{"formula": "Na3BeAlGe2O8", "sg": "P21212", "case": "(001) surface, from the bulk band edges", "xc": "ML-r²SCAN", "ionization energy [eV]": 6.3}